Machine-learning estimates, not calculations

At the ML-estimated r2SCAN+rVV10 level, Ta2GaC(0001) (P6_3/mmc) deposited on Ru2Si(001) (Pnma) shows a work of separation per unit area of 5.29 J/m².